Estimates, from a fitted model

# ML-estimated a-axis lattice constant [ångströms]; ML-estimated modulus of compression [GPa]; ML-estimated fusion temperature [K]; ML-estimated Debye θ [K]; ML-estimated thermal conductivity [W/(m K)]
cubic CuFe2Se4 (Fd-3m) = 9.40, 75, 1045, 236, 2.55
DyCr2Co4Ge6 (P6/mmm) = 5.578, 150, 1449, 435, 5.6
trigonal Na2SnF6 (sodium hexafluorostannate) (P321) = 6.82, 29.9, 951, 296, 3.08
FeGa2.72Al0.28 (P42/mnm) = 6.245, 99, 1045, 410, 4.04
Ta0.81W0.19C (Fm-3m) = 4.707, 353, 3735, 576, 31.5
cubic C12Rh4Sm (Im-3) = 7.76, 160, 1603, 400, 13.2
cubic CrFePd (Fm-3m) = 3.419, 149, 1516, 361, 21.6
hexagonal Hf1.61AlV1.39C2 (P63/mmc) = 3.097, 183, 2503, 521, 19.8
LaNiIn5 (P4/mmm) = 4.632, 68, 1199, 237, 38.1
Eu0.25Ba0.75Mn2Sb2 (P-3m1) = 4.851, 37.4, 1421, 206, 1.89
hexagonal BFe2N3O12 (P63/m) = 8.26, 35.9, 703, 356, 3.06
Tm6Sb2Os (P-62m) = 8.30, 74, 1926, 211, 2.90
tetragonal O7Tb2Te2 (P42/ncm) = 7.13, 99, 1579, 326, 1.73
cubic Si0.91Ge0.09C (F-43m) = 5.160, 218, 2651, 1050, 114
hexagonal AlBa3Na3P4 (P63mc) = 9.51, 38.6, 1405, 263, 1.30
tetragonal CaTe3 (P-421m) = 7.34, 30.7, 1034, 186, 1.80
cubic INSm3 (Pm-3m) = 4.635, 64, 1704, 213, 5.4
BaNb2As2O11 (R-3m) = 6.069, 55, 1487, 381, 2.16
RbIn2Ag4 (I4/mcm) = 9.35, 44.9, 827, 159, 20.4
tetragonal BiN2Ti2 (I4/mmm) = 3.473, 117, 1746, 345, 9.5
cubic GaHoSe2 (Fm-3m) = 5.158, 44.5, 1449, 216, 1.38
cubic H0.78Ta0.22C (Fm-3m) = 6.76, 42.9, 953, 385, 14.6
cubic FeRuSb (F-43m) = 6.067, 156, 1495, 307, 11.2
rhombohedral Hf2.8Zr0.2N1.74 (R-3m) = 3.698, 205, 2767, 364, 17.2